crystal  method  energy per unit area to separate the interface into unrelaxed slabs [J m⁻²]
monolayer SnO on Ti3C2Cl2  ML-r2SCAN+rVV10  0.19
monolayer GaS on RhTe2  ML-r2SCAN+rVV10  0.24
1L h-BN supported on Ti(0001)  ML-r2SCAN+rVV10  1.80
1L GaTe supported on Mg(10-10)  ML-r2SCAN+rVV10  0.32
1L WSe2 supported on TaC(100)  ML-r2SCAN+rVV10  0.60
monolayer WS2 on Hf(10-10)  ML-r2SCAN+rVV10  2.38
monolayer HfSe2 on Sn(100)  ML-r2SCAN+rVV10  0.40
1L GaTe supported on Ag(110)  ML-r2SCAN+rVV10  0.64